Estimates for ideal, clean interfaces

Task: estimate the ML-estimated r²SCAN+rVV10 result for a film of hexagonal TaB2(10-12) on fluorite-type PtIn2(110).
Answer: work of separation (WoS) 2.6 J m⁻²

Q: What does ML-estimated r²SCAN+rVV10 give for a film of A15 Cr3Si(100) on cubic BP(100) (remark: this method failed a lab check: work of separation)?
A: The work of separation (WoS) is 4.6 J m⁻².

Task: estimate the ML-estimated r²SCAN+rVV10 result for Pm-3m VRh3(110) on Fm-3m Cu(111).
Answer: work of separation (WoS) 3.6 J m⁻²

Q: What does ML-estimated r²SCAN+rVV10 give for a film of orthorhombic Cd2GeAs4(001) on α-Li3N(10-10)?
A: The work of separation (WoS) is 0.5 J m⁻².

Q: What does ML-estimated r²SCAN+rVV10 give for the Zr(0001)/MnP-type PtSi(210) interface (remark: this method has passed no lab check, and failed one on pairs that react)?
A: The interfacial cleavage energy is 3.7 J m⁻².

Q: What does ML-estimated r²SCAN+rVV10 give for I4/mmm Ba2ZrO4(001) on I41/amd LuVO4(110)?
A: The work of separation (WoS) is 0.6 J m⁻².

Q: What does ML-estimated r²SCAN+rVV10 give for a film of orthorhombic MoO3(100) on layered perovskite Ca3Ti2O7(100)?
A: The work of separation (WoS) is 0.6 J m⁻².

Task: estimate the ML-estimated r²SCAN+rVV10 result for a film of hexagonal LaSeF(0001) on tetragonal Ba2PbO4(112).
Answer: work of separation (WoS) 1.7 J m⁻²

Q: What does ML-estimated r²SCAN+rVV10 give for a film of hexagonal MoP(10-11) on orthorhombic OsAs2(010) (remark: this method failed a lab check: work of separation)?
A: The work of separation (WoS) is 2.6 J m⁻².

Task: estimate the ML-estimated r²SCAN+rVV10 result for R-3m BaTiF6(11-20) on P4/nmm SnO(001).
Answer: work of separation (WoS) 0.2 J m⁻²

Q: What does ML-estimated r²SCAN+rVV10 give for R-3m LiPb(11-20) on P63/mmc PtSn(10-10)?
A: The work of separation (WoS) is 1.3 J m⁻².

Q: What does ML-estimated r²SCAN+rVV10 give for a film of hexagonal Cr2AlC(10-10) on orthorhombic Pd2B(010)?
A: The work of separation (WoS) is 2.4 J m⁻².

Task: estimate the ML-estimated r²SCAN+rVV10 result for a film of tetragonal CuAu(101) on tetragonal YSi2(001).
Answer: work of separation (WoS) 2.4 J m⁻²

Q: What does ML-estimated r²SCAN+rVV10 give for a film of orthorhombic Ru2Si(010) on cubic ScS(100)?
A: The work of separation (WoS) is 2.5 J m⁻².

Task: estimate the ML-estimated r²SCAN+rVV10 result for a film of β-Mn-type Mo3Al2C(100) on face-centered cubic Au(110).
Answer: work of separation (WoS) 3.1 J m⁻²

Q: What does ML-estimated r²SCAN+rVV10 give for a film of tetragonal MoO2(101) on D88 Ti5Si3(10-10)?
A: The work of separation (WoS) is 4 J m⁻².